Machine-learning estimates, not calculations

Within ML-r2SCAN+rVV10, a hexagonal Cd(0001)/rhombohedral Ti₅Al₂C₃(0001) stack is found to have a work of separation of 3.18 J/m².